Formula	Symmetry	Functional	Remark	Result
AgS₂Y	P3m1, No. 156	ML-r2SCAN	-	average electron effective mass 0.91 mₑ
amorphous As42Ge14Te28Se16	-	ML-r2SCAN+rVV10	a learned potential made the glass	E 21.1 GPa